Estimated by a model fitted to DFT

[ML-estimated r2SCAN+rVV10] P42/mnm IrO2(101) on P42/mnm GeO2(110) (remark: this method failed a lab check: work of separation): work of separation W_sep = 1.16 J m-2
[ML-estimated r2SCAN+rVV10] cubic niobium nitride (100)/RbLaS2 (10-14) stack (remark: this method failed a lab check: work of separation): work of separation W_sep = 0.83 J m-2
[ML-estimated r2SCAN+rVV10] zinc diselenide (110)/hafnium trisulfide (001) stack: work of separation W_sep = 0.27 J m-2
[ML-estimated r2SCAN+rVV10] P21/c HfO2(10-1) on I4/mmm BaO2(110): work of separation W_sep = 1.19 J m-2
[ML-estimated r2SCAN+rVV10] I-43d Th3P4(110) on Fm-3m Mg2Si(110): work of separation W_sep = 1.51 J m-2
[ML-estimated r2SCAN+rVV10] ruthenium diboride (001)/rhenium (10-11) stack: work of separation W_sep = 4.67 J m-2
[ML-estimated r2SCAN+rVV10] ruthenium diboride (110)/tantalum (100) stack: work of separation W_sep = 4.94 J m-2
[ML-estimated r2SCAN+rVV10] Zr3Te (100)/Hf3Te2 (001) stack: work of separation W_sep = 1.1 J m-2
[ML-estimated r2SCAN+rVV10] scandium monosilicide (010)/YZn (110) stack: work of separation W_sep = 2.05 J m-2
[ML-estimated r2SCAN+rVV10] rhombohedral gallium oxide (01-12)/thallium fluoride (100) stack: work of separation W_sep = 0.52 J m-2
[ML-estimated r2SCAN+rVV10] AgMg (110)/TaN-terminated ε-TaN-type tantalum nitride (0001) stack (remark: this method has passed no lab check, and failed one on pairs that react): work of separation W_sep = 2.32 J m-2
[ML-estimated r2SCAN+rVV10] ScPt3 (110)/FeNi (001) stack: work of separation W_sep = 4.36 J m-2
[ML-estimated r2SCAN+rVV10] potassium (110)/β-gallia-type gallium oxide (010) stack (remark: this method failed a lab check: a work of adhesion's change between two substrates): work of separation W_sep = 1.5 J m-2
[ML-estimated r2SCAN+rVV10] scandium trialuminide (110)/InGaAs2 (001) [zincblende (100)] stack (remark: this method failed a lab check: work of separation): work of separation W_sep = 1.72 J m-2
[ML-estimated r2SCAN+rVV10] dysprosium dihydride (111)/tantalum nitride (11-20) [P-6m2] stack: work of separation W_sep = 2.49 J m-2
[ML-estimated r2SCAN+rVV10] gold (110)/indium vanadate (010) stack (remark: this method failed a lab check: work of separation): work of separation W_sep = 0.78 J m-2
[ML-estimated r2SCAN+rVV10] molybdenum disilicide (101)/manganese bismuth (10-10) stack: work of separation W_sep = 1.61 J m-2
[ML-estimated r2SCAN+rVV10] R-3m KLaTe2(0001) on Fm-3m CaO(100): work of separation W_sep = 0.25 J m-2
[ML-estimated r2SCAN+rVV10] hexagonal carbon (0001)/titanium monosilicide (001) stack: work of separation W_sep = 0.52 J m-2
[ML-estimated r2SCAN+rVV10] CsCuO (010)/CaMg2Bi2 (10-11) stack: work of separation W_sep = 0.47 J m-2
[ML-estimated r2SCAN+rVV10] rubidium tetrafluoroaluminate (100)/Ba3P4 (010) stack: work of separation W_sep = 0.46 J m-2
[ML-estimated r2SCAN+rVV10] cadmium diphosphide (100)/zinc fluoride (100) stack: work of separation W_sep = 0.52 J m-2
[ML-estimated r2SCAN+rVV10] Pm (0001)/potassium fluoride (100) stack (remark: this method failed a lab check: work of separation): work of separation W_sep = 0.44 J m-2
[ML-estimated r2SCAN+rVV10] indium (101)/Sn-terminated calcium stannate (010) stack (remark: this method failed a lab check: a work of adhesion's change between two substrates): work of separation W_sep = 1.13 J m-2